All results below come from a machine-learned surrogate that estimates what the named method would give; none is a calculation or measurement. Some random noise has been added.

The estimated DFT (r2SCAN) result for the solute segregation energy (energy with the dopant at its preferred interface site less that with it in the semiconductor) of an interstitial Cu atom at the junction of Ir₂Si and SiGe (110) (remark: an idealized interface) is about -1.8 eV.
Applied to an interface between Sn and Ge (001) containing substitutional Te on the Ge site (remark: an idealized interface), estimated DFT (r2SCAN) gives the interface segregation energy (lowest-energy interface site minus semiconductor bulk site) as -1.6 eV.
Checked the estimated DFT (r2SCAN) energy of segregation (dopant at the optimal interface site minus dopant in the semiconductor) for ScZn on Si (001) with an interstitial Ru atom at the interface (remark: an idealized interface) and got -2.6 eV.
The entry for a substitutional As atom at the interface that Si (111) forms with V₃Ge (remark: an idealized interface) records the estimated DFT (r2SCAN) segregation energy (best interface site versus semiconductor bulk, negative values favour pile-up) as about -0.9 eV.
According to estimated DFT (r2SCAN), the energy of segregation (dopant at the optimal interface site minus dopant in the semiconductor) for a substitutional N atom at the junction of Hf₅Ga₃ (relaxed from COD 1523286) and SiGe (001) (remark: an idealized interface) equals -4.6 eV.
At the estimated DFT (r2SCAN) level, the best-site segregation energy (interface minus semiconductor interior) for Gd₅Si₃ on Ge (111) with one Ag atom in an interstitial position at the interface (remark: an idealized interface) is about -3.1 eV.
The value we adopt for the estimated DFT (r2SCAN) segregation energy (negative when the best interface site is more stable than a site inside the semiconductor) of C at an interstitial site at the junction of RhSi and Ge (110) (remark: an idealized interface) is -2.0 eV.
With estimated DFT (r2SCAN), the segregation energy (best interface site versus semiconductor bulk, negative values favour pile-up) for the Zr interstitial located at the Ge (001)/WSi₂ (MoSi2 type) boundary (remark: an idealized interface) is -3.35 eV.
We consider substitutional Bi on the Si site located at the Si (111)/MoAl₅ boundary (remark: an idealized interface), for which the estimated DFT (r2SCAN) best-site segregation energy (interface minus semiconductor interior) is -0.8 eV.
For the dopant segregation energy (best interface site relative to the semiconductor interior, negative if the interface is preferred) for an interstitial Au atom where Mg meets Si (111) (remark: an idealized interface), the estimated DFT (r2SCAN) value is -3.05 eV.
Checked the estimated DFT (r2SCAN) interface segregation energy for the Al_i defect at the Hf₃Si₂/Si (111) interface (remark: an idealized interface) and got -2.6 eV.
Density functional theory with estimated DFT (r2SCAN) puts the segregation energy (final minus initial energy as the dopant leaves the semiconductor interior for the best interface site) for substitutional Bi on the Si site in the interfacial region of IrGe (MnP type)/SiGe (110) (remark: an idealized interface) at about -1.7 eV.
